Estimates from a network trained on simulations for materials that may not exist (not calculations).

tetragonal AgHg2GaS4 (I-42m), Va(Ag)[0] defect, in the silver-rich limit by ML-r2SCAN meta-GGA → formation energy 1.07 eV